Values estimated by a neural network for real and hypothetical materials (not simulated directly)

| Crystal | Space group | Case | Method | Remark | Result |
|---|---|---|---|---|---|
| nitrogen(III) fluoride | R3m, rhombohedral | (101̄4) surface plane | ML-r2SCAN+rVV10 | - | surface formation energy 0.07 J/m² |
| La₅OAs₄ | Immm, orthorhombic | - | ML-DFT (r2SCAN) | - | plasma frequency ω_p 2.35 eV |
| amorphous SiO₂/HfO₂ gate stack with 75% B–25% Ho oxide dipole layer | - | - | ML-DFT (r2SCAN) | a learned potential made the glass; this method failed a lab check; the HfO2 is largely crystalline | V_t shift -0.215 V |
| Pm-3m NdCd(111) on P21 HfZrO4(001) [ferroelectric hafnia (100)] | - | - | ML-r2SCAN+rVV10 with HSE06 band edges | this method failed a lab check; 4f levels left out | n-type SBH 0.99 eV |
| Bi8AgMn2 | C2/m | (51-1) surface | ML-DFT (r2SCAN) | - | WF 4.10 eV |
| amorphous In₂O₃-Sc₂O₃ (34 mol% Sc₂O₃, balance In₂O₃) | - | - | ML-r2SCAN+rVV10 | a learned potential made the glass | formation energy -2.46 eV/atom |
| Pm3̄m ScRh₃ (111) deposited on R3m BaTiO₃ (112̄0) | - | - | ML-r2SCAN+rVV10 with HSE06 band edges | this method failed a lab check | n-type SBH 0.27 eV |
| Ba₂GeTe₂Se₂ | P2₁/m, monoclinic | (010) surface plane, from the bulk band edges | ML-r2SCAN+rVV10 | - | VBM depth below vacuum 5.24 eV |
| AgGa5S8 | F-43m | - | ML-DFT (r2SCAN) | - | m_h 1.27 m_0 |
| P4/nmm PrOI(001) on Pm-3m Mg3NF3(100) | - | - | ML-r2SCAN+rVV10 with HSE06 band edges | 4f levels left out | valence band lineup (PrOI measured from Mg₃NF₃) -1.20 eV |
| Os (0001)/KMgF₃ (110) interface | - | - | ML-r2SCAN+rVV10 with HSE06 band edges | - | n-type SBH 3.74 eV |
| 1L-PdS₂ contacted by Mg (0001) | - | - | ML-r2SCAN+rVV10 | - | work of separation without relaxation 2.99 J/m² |
| R3̄m PdCoO₂ (011̄2) deposited on I4̄2m Cu₂ZnGeSe₄ (101) | - | - | ML-r2SCAN+rVV10 with HSE06 band edges | this method failed a lab check | n-type SBH 0.18 eV |
| amorphous Mg51S49 oxynitride with 15% N | - | - | ML-r2SCAN+rVV10 | a learned potential made the glass | Young's modulus of elasticity 75 GPa |
| Ge impurity in Ni at T = 500 K | - | - | ML-DFT (r2SCAN) | - | segregation free energy at grain boundaries (ΔF_seg) -0.38 eV |
| amorphous SiO₂/HfO₂ gate stack with 75% W–25% Hg oxide dipole layer | - | - | ML-DFT (r2SCAN) | a learned potential made the glass; this method failed a lab check; the HfO2 is largely crystalline | V_t shift -0.538 V |
| Ta₂Bi₄O₁₁ | P1̄, triclinic | Mo incorporated on the Ta sublattice (MoTa) | ML-DD-RSH-CAM | further charges may be stable | E(0/+) - E_VBM 2.58 eV |
| SnNi₂RuS₄ | C222₁, orthorhombic | vacancy on the Ru sublattice (VRu) | ML-hybrid DFT (HSE06) | further charges may be stable | E(-/0) - E_VBM 0.31 eV |
| MoAlSbO₆ | P3̄1c, trigonal | - | ML-DFT (r2SCAN) | - | static dielectric constant 17.0 |
| Zr2PdIn | Fm-3m | - | ML-DFT (r2SCAN) | - | E_form -0.40 eV/atom |
| Fm3̄m CaO (100)/Pnma SrY₂O₄ (100) interface | - | - | ML-r2SCAN+rVV10 with HSE06 band edges | - | valence band lineup (CaO measured from SrY₂O₄) 0.17 eV |
| Sc impurity in Al at T = 600 K | - | - | ML-DFT (r2SCAN) | - | segregation free energy at grain boundaries (ΔF_seg) -0.37 eV |
| LiNbO3-type magnesium metasilicate | - | - | ML-hybrid DFT (HSE06) | - | estimated band gap 7.53 eV |
| AgMgGaTe3 | Cc | (010) surface | ML-r2SCAN+rVV10 | - | surface formation energy 0.40 J/m² |
| Sb (0001)/YF₃ (010) interface | - | - | ML-r2SCAN+rVV10 with HSE06 band edges | - | n-type SBH 3.97 eV |
| Mg3Sb2 | P-3m1 | Fe on Mg's site | ML-r2SCAN+rVV10 with HSE06 band edges | further charges may be stable | E(-/0) - E_VBM 0.51 eV |
| PaCoSrO₅ | C2/c, monoclinic | - | ML-r2SCAN+U and HSE06 | - | static dielectric constant 19.8 |
| P6₃/mmc MoTe₂ (0001)/Fm3̄m Rb₂SnCl₆ (111) interface | - | - | ML-r2SCAN+rVV10 with HSE06 band edges | - | valence band lineup (MoTe₂ measured from Rb₂SnCl₆) 2.76 eV |
| Fe₉₂Al₇Co₁ glass | - | - | ML-DFT (r2SCAN) | a learned potential made the glass | formation energy 0.07 eV/atom |
| La3Ag4Bi2 | Amm2 | (131) surface | ML-r2SCAN+rVV10 | - | surface formation energy 0.98 J/m² |
| Nb₁₅TaAs₆₄ | C2, monoclinic | - | ML-DFT (r2SCAN) | - | bulk modulus B_0 87 GPa |
| amorphous Te₇₁Se₁₁Ta₁₀Sb₈ | - | - | ML-r2SCAN+D3 | a learned potential made the glass | formation energy -0.05 eV/atom |